# Predictions of a model fitted to DFT for known or invented materials

compound & symmetry & system & theory & remark & result \\
\hline
Sr$_2$RhPdZn & Imm2, orthorhombic & - & ML-r2SCAN & - & bare plasma frequency ω$_{pl}$ 4.13 eV \\
CaPd$_3$Sb$_2$ & C2/m, monoclinic & (20$\bar{1}$) facet & an ML model of the study of adsorption in HSE06+D4 (starting from r2SCAN's structures) & - & H* adsorption energy ΔE$_{ads}$ (hybrid DFT, HSE06+D4) -0.08 eV \\
non-crystalline Ti$_{79}$As$_{21}$ & - & - & ML-r2SCAN with HSE06's shift & a learned potential made the glass; this method failed a lab check & predicted Tauc gap 2.95 eV \\
TiRe contact on cadmium sulfide (10$\bar{1}$0) & - & - & ML-r2SCAN & - & interface energy -0.06 J/m^2 \\
BeTiP$_2$ & I$\bar{4}$2d, tetragonal & neutral Be vacancy, Be-rich chemical potentials & ML-r2SCAN & - & E$_f$ 2.85 eV \\
crystalline Lu$_3$Zr/a-Al$_2$O$_3$ stack & - & - & ML-r2SCAN & a learned potential made the glass; this method failed a lab check & effective work function (EWF) 3.33 eV \\
In$_{0.1875}$Ga$_{0.8125}$As$_{0.125}$Sb$_{0.875}$–Al$_{0.5}$Ga$_{0.5}$As$_{0.9375}$P$_{0.0625}$ heterointerface, (110) orientation, at the in-plane lattice constant of GaAs & - & - & ML-HSE06+SOC & this method failed a lab check & valence band step from Al$_{0.5}$Ga$_{0.5}$As$_{0.9375}$P$_{0.0625}$ to In$_{0.1875}$Ga$_{0.8125}$As$_{0.125}$Sb$_{0.875}$ 1.49 eV \\
MgCdSe$_2$ & P$\bar{4}$m2, tetragonal & Ga atom occupying a Mg lattice site & ML-r2SCAN+rVV10 with HSE06 band edges & further charges may be stable & donor level (1+/0) above E$_v$ 2.46 eV \\
CuAu(101) on Nb2O5(110) (B-type pentoxide structure) & - & - & ML-r2SCAN+rVV10 & this method failed a lab check & interfacial work of separation 0.82 J/m^2 \\
Ba$_2$AlNbO$_6$ & P6$_3$/mmc, hexagonal & - & ML-PBEsol & - & static dielectric constant κ 27.6 \\
bilayer Ca3Te2O6Br2 & - & - & ML-r2SCAN+rVV10 & this method failed a lab check & work of adhesion 0.289 J/m^2 \\
glassy Al$_2$O$_3$-SiO$_2$-Ta$_2$O$_5$ (molar ratio 52.5:36.1:11.5) & - & - & ML-HSE06 & a learned potential made the glass & predicted band gap (tail states included) 5.17 eV \\
TiCu$_8$ & I4/mmm, tetragonal & neutral Cu vacancy, Cu-rich chemical potentials & ML-r2SCAN & - & E$_f$ 0.97 eV \\
amorphous Si62Ti22B16 oxide & - & - & ML-r2SCAN with HSE06's shift & a learned potential made the glass; this method failed a lab check & predicted Tauc gap 4.94 eV \\
Ca2MgMoO6 & P21/c & Nd on Ca's site, in the growth that favours it most & ML-r2SCAN with HSE06 band edges & further charges may be stable & energy of defect formation with the Fermi level at the gap centre -1.47 eV \\
Cs2Y3Pt & P-3m1 & - & ML-r2SCAN & - & ΔH$_f$ -0.31 eV per atom \\
Cmcm scandium digermanide (021)/P2$_1$ HZO(001) [ferroelectric hafnia (100)] interface & - & - & ML-r2SCAN+rVV10 with HSE06 band edges & this method failed a lab check & Schottky barrier height for electrons 1.40 eV \\
monoclinic Bi$_4$Ti$_3$O$_{12}$ & - & neutral O vacancy, O-rich chemical potentials & ML-r2SCAN & - & E$_f$ 3.91 eV \\
La$_2$O$_2$Te & P6$_3$/mmc, hexagonal & - & ML-r2SCAN & - & high-frequency dielectric constant ε$_∞$ (r2SCAN) 6.01 \\
Pmmn copper monotelluride (001)/I4/mmm Ba$_2$ZrO$_4$(001) interface & - & - & ML-r2SCAN+rVV10 with HSE06 band edges & this method failed a lab check & Schottky barrier height for electrons 3.69 eV \\
KScGeSeS$_2$ & R3c, rhombohedral & - & ML-r2SCAN & - & CBM effective mass 0.74 m_0 \\
K3Al12O4Ta10 & P-42m & (001) surface & ML-r2SCAN+rVV10 & - & WF 2.04 eV \\
Y$_6$CTe$_3$Se$_2$ & C2/m, monoclinic & neutral Y vacancy, Y-rich chemical potentials & ML-r2SCAN & - & E$_f$ 1.67 eV \\
In$_3$Mo/a-Al$_2$O$_3$ stack & - & - & ML-r2SCAN & a learned potential made the glass; this method failed a lab check & effective work function (EWF) 4.05 eV \\